{"compound": "amorphous SiO2–HfO2 dielectric stack incorporating a layer of Ag–C–O with cation fractions of 75% Ag and 25% C", "method": "ML-r2SCAN", "remark": "a learned potential made the glass; this method failed a lab check; the HfO2 is largely crystalline", "shift in threshold voltage [V]": -0.92}
{"compound": "Nd3MoCr2Nb12", "space_group": "C2/m, No. 12", "method": "ML-r2SCAN", "ΔEf [eV atom⁻¹]": 0.1}